Estimates from a network trained on simulations for known or invented materials (not simulated directly):

tetragonal Y5RuRh4 (space group No. 123) was studied in ML-r2SCAN, where its absorption of a small sphere in water (400 to 700 nm) equals 22.6 μm²/μm³.
Within ML-r2SCAN+rVV10 shifted to the HSE06 gap, C6H18Cl2N2O2Cu (space group P21) is found to have a Abbe number of 42.6.
Within ML-r2SCAN+rVV10, a cubic SrCl2(110)/tetragonal CuInS2(110) stack is found to have an interface dipole of -1.44 eV.
The neutral V(S) defect in cubic CuSb2S6 (space group No. 215) was studied in ML-r2SCAN+D4, where its change of the net moment by a vacancy equals -0.001 μB.
tetragonal Sr2OSe (space group No. 122) was studied in ML-r2SCAN, where its Debye temperature equals 239 K.
Within ML-r2SCAN, monoclinic Mn4Re3TcSn2Ge6 (space group No. 7) is found to have an interband ε2 (5 eV) of 14.4.
Within ML-r2SCAN, cubic Mg2Ru6C (space group No. 225) is found to have a hydrostatic bulk modulus of 227 GPa.
Within ML-r2SCAN+rVV10, TaSi2N4 (space group P-6m2) is found to have a Poisson ratio of 0.245.
tetragonal HfTiNi2Cu2Al2 (space group No. 115) was studied in ML-r2SCAN, where its elastic constant (C66) equals 40.6 GPa.
Within ML-r2SCAN shifted to the HSE06 gap, Nd3CuSnS7 (space group P63) (remark: 4f levels left out) is found to have a predicted onset above band gap of 0.204 eV.
tetragonal YAgCd2I8 (space group No. 82) (at a temperature of 300 K) was studied in ML-r2SCAN, where its four phonon percent of heat carrying phonons scattering equals 21.0.
rhombohedral MgIn2Se2Te2 (space group No. 166) was studied in ML-r2SCAN+rVV10, where its distance to the next valence band equals 0.000 eV.
tetragonal Ca5Si2Ga (space group No. 140) was studied in ML-r2SCAN, where its elastic constant (C66) equals 34.1 GPa.
Within ML-r2SCAN, trigonal BaSn2Te3 (space group No. 164) is found to have a density of 5.78 g/cm³.
rhombohedral CsNa2LaCl6 (space group No. 146) was studied in ML-r2SCAN + spin-orbit coupling, where its conduction spin splitting equals 12.7 meV.
Ag2SiS3 (space group Cmc21) was studied in ML-r2SCAN, where its vibrational free energy (298 K) equals -23 meV/atom.